Estimated by a model fitted to DFT

surrogate HSE gives a H interstitial paired with Ag at the Sn position (H(i)–Ag(Sn)) in rutile SnO2 a binding energy E_b for Ag(Sn)^2- + H(i)^+ → (Ag(Sn)–H(i))^- (positive if bound) of 1.6 eV.
surrogate HSE gives Si at the Al position paired with Li at the Al position (Si(Al)–Li(Al)) in alpha-Al2O3 a binding energy E_b for Li(Al)^2- + Si(Al)^- → (Li(Al)–Si(Al))^3- (positive if bound) of -0.32 eV.
ML-HSE gives Hf on Si's site next to P on O's site in α-quartz SiO2 (P3221) a binding energy E_b for Hf(Si)^0 + P(O)^3+ → (Hf(Si)–P(O))^3+ (positive if bound) of 2.38 eV.
estimated HSE predicts that W at the Zr position paired with N at the O position (W(Zr)–N(O)) in monoclinic ZrO2 has a binding energy E_b for N(O)^- + W(Zr)^2+ → (N(O)–W(Zr))^+ (positive if bound) of 1.28 eV.
surrogate HSE gives a Fe interstitial paired with Ta at the Hf position (Fe(i)–Ta(Hf)) in o-HfO2 (#29) (remark: shallow levels aren't counted) a transition level ε(4+/5+) measured from the VBM of 0.88 eV.
ML-predicted HSE gives a F interstitial paired with Zn at the Ga position (F(i)–Zn(Ga)) in GaP a binding energy E_b for Zn(Ga)^- + F(i)^- → (Zn(Ga)–F(i))^2- (positive if bound) of -0.37 eV.
ML-r²SCAN gives vacancy-assisted diffusion of substitutional S on Se sites in ZnSe (q=+2) a migration barrier of 1.43 eV.
ML-estimated HSE predicts that vacancy-assisted diffusion of substitutional Te on O sites in Sc2O3 (#206) (bixbyite, q=0) has a migration barrier of 3.41 eV.
estimated HSE gives an O-site vacancy paired with Lu at the Ge position (V(O)–Lu(Ge)) in α-quartz GeO2 (#152) a binding energy E_b for neutral pair from neutral constituents (positive if bound) of 2.1 eV.
ML-HSE gives Y on Be's site next to a vacancy of Be in wurtzite BeO (P63mc) a binding energy E_b for Y(Be)^+ + V(Be)^+ → (Y(Be)–V(Be))^2+ (positive if bound) of 0.81 eV.
estimated HSE predicts that Sn on Ga's site next to interstitial C in wurtzite GaN (P63mc) has a binding energy E_b for E_F at the CBM (positive if bound) of 0.63 eV.
estimated HSE gives a Ni interstitial paired with a native C interstitial (Ni(i)–C(i)) in 4H-SiC (#186) a binding energy E_b for C(i)^+ + Ni(i)^0 → (C(i)–Ni(i))^+ (positive if bound) of 1.39 eV.
ML-estimated r²SCAN gives migration of the Lu interstitial in YF3 (#62) (orthorhombic, q=+3) a migration barrier of 2 eV.
ML-estimated HSE gives migration of the Ga interstitial in AlAs (q=+3) a migration barrier of 1.28 eV.
estimated HSE predicts that Te at the O position paired with C at the La position (Te(O)–C(La)) in hexagonal La2O3 (#164) has a binding energy E_b for C(La)^5- + Te(O)^0 → (C(La)–Te(O))^5- (positive if bound) of 2.15 eV.
ML-HSE predicts that a H interstitial paired with a Cr interstitial (H(i)–Cr(i)) in Ge has a binding energy E_b for E_F at the CBM (positive if bound) of 1.4 eV.
surrogate HSE predicts that a N-site vacancy paired with Ca at the B position (V(N)–Ca(B)) in h-BN (remark: shallow levels aren't counted) has a transition level ε(+/2+) measured down from the CBM of 5.47 eV.
estimated HSE predicts that F on O's site next to interstitial Ni in ZrSiO4 (I41/amd) has a binding energy E_b for F(O)^- + Ni(i)^- → (F(O)–Ni(i))^2- (positive if bound) of 0.59 eV.
surrogate HSE gives As on In's site next to N on P's site in zinc-blende InP (F-43m) (remark: shallow levels aren't counted) a transition level ε(+/2+) measured down from the CBM of 1.08 eV.
ML-estimated HSE predicts that migration of the Fe interstitial in SnO (#129) (tetragonal, q=+3) has a migration barrier of 0.75 eV.
surrogate HSE predicts that an O-on-Ce antisite paired with Hf at the Ce position (O(Ce)–Hf(Ce)) in fluorite CeO2 (remark: shallow levels aren't counted) has a transition level ε(4-/2-) measured from the VBM of 3.13 eV.
surrogate HSE predicts that Zn at the Zr position paired with Ge at the Zr position (Zn(Zr)–Ge(Zr)) in ordered Hf0.5Zr0.5O2 (#7) (an ordered alloy) (remark: shallow levels aren't counted) has a transition level ε(0/+) measured from the VBM of 0.7 eV.
ML-HSE predicts that Be on Y's site next to C on O's site in cubic Y2O3 (Ia-3) (remark: shallow levels aren't counted) has a transition level ε(-/+) measured down from the CBM of 1.8 eV.
ML-estimated HSE gives Be at the Si position paired with Ag at the Si position (Be(Si)–Ag(Si)) in beta-Si3N4 (remark: shallow levels aren't counted) a transition level ε(-/0) measured down from the CBM of 4.88 eV.
ML-estimated HSE predicts that Si at the W position paired with O at the S position (Si(W)–O(S)) in 2H-WS2 (#194) (remark: shallow levels aren't counted) has a transition level ε(-/0) measured down from the CBM of 1.17 eV.
surrogate HSE predicts that a Fe interstitial paired with Ag at the Al position (Fe(i)–Ag(Al)) in AlN has a binding energy E_b for Ag(Al)^- + Fe(i)^2+ → (Ag(Al)–Fe(i))^+ (positive if bound) of 2.24 eV.
ML-HSE predicts that Zn at the Ga position paired with Y at the Ga position (Zn(Ga)–Y(Ga)) in β-Ga2O3 (#12) has a binding energy E_b for Y(Ga)^0 + Zn(Ga)^+ → (Y(Ga)–Zn(Ga))^+ (positive if bound) of 0.1 eV.
ML-estimated HSE predicts that a F interstitial paired with Ag at the Zn position (F(i)–Ag(Zn)) in ZnO has a binding energy E_b for Ag(Zn)^0 + F(i)^+ → (Ag(Zn)–F(i))^+ (positive if bound) of 0.51 eV.
ML-estimated HSE gives Re at the W position paired with Lu at the W position (Re(W)–Lu(W)) in 2H-WSe2 a binding energy E_b for neutral pair from neutral constituents (positive if bound) of 1.37 eV.
ML-predicted r²SCAN gives Pt migration by the interstitial mechanism in TiO2 (P42/mnm) (rutile, charge 0) a migration barrier of 0.95 eV.
ML-HSE predicts that S at the O position paired with Mn at the In position (S(O)–Mn(In)) in c-In2O3 (remark: shallow levels aren't counted) has a transition level ε(4+/6+) measured from the VBM of 0.54 eV.
ML-estimated HSE predicts that a single vacancy paired with a substitutional Te dopant (V(C)–Te(C)) in diamond (C) (remark: shallow levels aren't counted) has a transition level ε(2-/-) measured from the VBM of 4.71 eV.